Estimated by a model fitted to DFT

Compound	Method	Remark	Work of separation [J m-2]
cubic LaSn$_3$(110) deposited on cubic RhSi(110)	ML-predicted r²SCAN+rVV10	-	2.2
tetragonal BaCu$_2$O$_2$(100) deposited on cubic GaAs(110)	ML-predicted r²SCAN+rVV10	-	0.7
hexagonal WB$_2$(0001) deposited on cubic TaC(100)	ML-predicted r²SCAN+rVV10	-	4.3
monoclinic TaSe$_3$(001) deposited on cubic KBr(100)	ML-predicted r²SCAN+rVV10	this method failed a lab check: work of separation	0.2
Tl(0001)/SrHfO$_3$(001) (orthorhombic perovskite structure) interface	ML-predicted r²SCAN+rVV10	this method failed a lab check: a work of adhesion's change between two substrates	0.6
rhombohedral YI$_3$(0001) deposited on rhombohedral GeSb$_2$Te$_4$(0001)	ML-predicted r²SCAN+rVV10	-	0.2
Fm-3m NdS(100) on F-43m NbFeSb(110)	ML-predicted r²SCAN+rVV10	this method failed a lab check: work of separation	1.7
tetragonal Cu$_2$ZnGeTe$_4$(001) deposited on orthorhombic SrZrO$_3$(010)	ML-predicted r²SCAN+rVV10	-	1.1
P21/c MoO2(10-1) on P42/mnm ZnF2(101)	ML-predicted r²SCAN+rVV10	this method failed a lab check: work of separation	2.3
P4/nmm InBi(001) on P63/m Nb3Se4(11-20)	ML-predicted r²SCAN+rVV10	-	0.4
cubic LaPb$_3$(110) deposited on tetragonal Ta$_5$Si$_3$(110)	ML-predicted r²SCAN+rVV10	-	2.5
Pm-3m Ni3Ge(100) on Pnma SrZrO3(010)	ML-predicted r²SCAN+rVV10	this method failed a lab check: work of separation	2.3